Estimates for ideal, clean interfaces

At the ML-r²SCAN+rVV10 level, ZrRu(100) grown on SnTe(100) (remark: this method failed a lab check: work of separation) shows an ideal work of separation (W_sep) of 3.2 J/m2.
At the ML-r²SCAN+rVV10 level, YCu5(0001) grown on Na2Te(111) (remark: this method failed a lab check: work of separation) shows an ideal work of separation (W_sep) of 0.9 J/m2.
According to ML-r²SCAN+rVV10, I4/mmm Pt2Si(100) on Pnma SrRuO3(010) has an ideal work of separation (W_sep) of 2 J/m2.
According to ML-r²SCAN+rVV10, Al(111) grown on HfN(100) has an ideal work of separation (W_sep) of 1.8 J/m2.
According to ML-r²SCAN+rVV10, Pt(111) grown on CdTe(110) (remark: this method failed a lab check: work of separation) has an ideal work of separation (W_sep) of 1.6 J/m2.
According to ML-r²SCAN+rVV10, a film of Ca(001) on Zr-ended orthorhombic perovskite-type SrZrO3(010) (remark: this method failed a lab check: a work of adhesion's change between two substrates) has a separation work of 1.1 J/m2.
According to ML-r²SCAN+rVV10, a film of Ag(111) on rock salt-type KCl(110) (remark: this method failed a lab check: a work of adhesion's change between two substrates) has a separation work of 0.4 J/m2.
At the ML-r²SCAN+rVV10 level, HoAs(100) grown on TaN(10-10) [P-6m2] shows an ideal work of separation (W_sep) of 1.4 J/m2.
According to ML-r²SCAN+rVV10, Si(100) grown on AlGaAs2(112) [zincblende (110)] has an ideal work of separation (W_sep) of 1.6 J/m2.
According to ML-r²SCAN+rVV10, CoPt(100) grown on Ba4As2O(001) (remark: this method failed a lab check: work of separation) has an ideal work of separation (W_sep) of 1.8 J/m2.
According to ML-r²SCAN+rVV10, MnIr(101) grown on Y2BiO2(001) has an ideal work of separation (W_sep) of 2.6 J/m2.
At the ML-r²SCAN+rVV10 level, LaPd3(100) grown on Hf3Te2(001) shows an ideal work of separation (W_sep) of 1.4 J/m2.
According to ML-r²SCAN+rVV10, Cu3Au(100) grown on GeAsSe(001) (remark: this method failed a lab check: work of separation) has an ideal work of separation (W_sep) of 1.1 J/m2.
According to ML-r²SCAN+rVV10, Nb2AlC(10-10) grown on cubic GaN(110) (remark: this method failed a lab check: work of separation) has an ideal work of separation (W_sep) of 2.2 J/m2.
At the ML-r²SCAN+rVV10 level, Cmcm NbB(111) on P63/m LaBr3(11-20) (remark: this method failed a lab check: work of separation) shows an ideal work of separation (W_sep) of 0.8 J/m2.
According to ML-r²SCAN+rVV10, Zr2Se(110) grown on TaSe3(10-2) has an ideal work of separation (W_sep) of 2.7 J/m2.
According to ML-r²SCAN+rVV10, a film of Pd(111) on anti-anatase-type Mo2N(101) (remark: this method has passed no lab check, and failed one on pairs that react) has a separation work of 3.7 J/m2.
According to ML-r²SCAN+rVV10, ScS(100) grown on SrWO4(001) (remark: this method failed a lab check: work of separation) has an ideal work of separation (W_sep) of 1.2 J/m2.
At the ML-r²SCAN+rVV10 level, a film of Y(0001) on rock salt-type NbC(110) (remark: this method has passed no lab check, and failed one on pairs that react) shows a separation work of 4.3 J/m2.
According to ML-r²SCAN+rVV10, ScAl3(100) grown on CuAl(11-2) has an ideal work of separation (W_sep) of 2.7 J/m2.
According to ML-r²SCAN+rVV10, Ba2HfS4(001) grown on AlF3(10-14) has an ideal work of separation (W_sep) of 0.5 J/m2.
At the ML-r²SCAN+rVV10 level, HgIn(10-14) grown on BeSiN2(100) (remark: this method failed a lab check: work of separation) shows an ideal work of separation (W_sep) of 1.4 J/m2.
At the ML-r²SCAN+rVV10 level, hexagonal ZnS(10-10) [4H polytype] grown on HfSe2(0001) shows an ideal work of separation (W_sep) of 0.3 J/m2.
According to ML-r²SCAN+rVV10, MnIr(112) grown on TbZn(100) has an ideal work of separation (W_sep) of 4.2 J/m2.
According to ML-r²SCAN+rVV10, Hf5Al3N(10-10) grown on Co2MnSi(110) has an ideal work of separation (W_sep) of 3.9 J/m2.
According to ML-r²SCAN+rVV10, Pm-3m NbRh3(110) on F-43m GaAs(100) (remark: this method failed a lab check: work of separation) has an ideal work of separation (W_sep) of 4 J/m2.
At the ML-r²SCAN+rVV10 level, P21/m ZrTe3(001) on P3m1 CuScS2(11-20) (remark: this method failed a lab check: work of separation) shows an ideal work of separation (W_sep) of 0.4 J/m2.
At the ML-r²SCAN+rVV10 level, SrAg5(0001) grown on BiNbO4(010) (remark: this method failed a lab check: work of separation) shows an ideal work of separation (W_sep) of 1.4 J/m2.
According to ML-r²SCAN+rVV10, ZrSiSe(001) grown on KSmS2(10-14) (remark: this method failed a lab check: work of separation) has an ideal work of separation (W_sep) of 0.3 J/m2.
At the ML-r²SCAN+rVV10 level, Zr(10-10) grown on W2C(111) shows an ideal work of separation (W_sep) of 4.8 J/m2.
At the ML-r²SCAN+rVV10 level, V2C(110) grown on PdHg(101) shows an ideal work of separation (W_sep) of 3.3 J/m2.
According to ML-r²SCAN+rVV10, Nb3B4(001) grown on CdZnTe2(100) [zincblende (110)] (remark: this method failed a lab check: work of separation) has an ideal work of separation (W_sep) of 2 J/m2.